## BaEuSn (space group Pnma)
ML-r2SCAN+rVV10 results
predicted energy gap: 0.0 eV

## HgAlCrS4 (space group Imma), (1 0 1) surface plane, from the bulk band edges
ML-HSE results
ionisation energy: 5.9 eV